ML-r²SCAN predicts that ordered Ba₀.₅Ca₀.₅Pb₄Si₂Se₄ (P2₁/m) has a bulk modulus of 38.2 GPa.
ML-r2SCAN+rVV10 predicts that K3NaCu2P4O14 (P21) has a bulk modulus of 45.5 GPa.
ML-r²SCAN gives SrLiLa₂Ni₂Ir₃ (Fm-3m) a bulk modulus of 107 GPa.
ML-r²SCAN predicts that Mg₃Sc₄Mn₁₄InAu (Pmmm) has a bulk modulus of 64 GPa.
ML-r²SCAN predicts that SrLa₈Zr₇N₁₆ (P-1) has a bulk modulus of 172 GPa.
ML-r²SCAN predicts that Ho₆In₃Ni₆Sb₃Pd₅ (Cmce) has a bulk modulus of 113 GPa.
ML-r²SCAN predicts that ordered In₀.₂Al₀.₈Sb (C222₁) has a bulk modulus of 53 GPa.
ML-r²SCAN gives ordered Mg₀.₅Zn₀.₅Ga₂ (Pmmm) a bulk modulus of 61 GPa.
ML-r²SCAN gives Y₆AsP₂O₂ (I4/mmm) a bulk modulus of 94 GPa.
ML-r²SCAN predicts that LiIn₂S₄ (Fd-3m) has a bulk modulus of 54 GPa.
ML-r²SCAN gives Y₈As₄Se₃ (C2/m) a bulk modulus of 75 GPa.
ML-r²SCAN gives Mg7Ga4Ni3Sb2O19 (Pbam) a bulk modulus of 153 GPa.
ML-GGA-PBEsol predicts that DyWC₂ (Pnma) has a bulk modulus of 228 GPa.
ML-r²SCAN gives La4Ba3In (R-3m) a bulk modulus of 18.1 GPa.
ML-r²SCAN gives MgZr3V6GeO21 (P-1) a bulk modulus of 157 GPa.
ML-r²SCAN gives HfRh₂Pt₆ (P-31m) a bulk modulus of 253 GPa.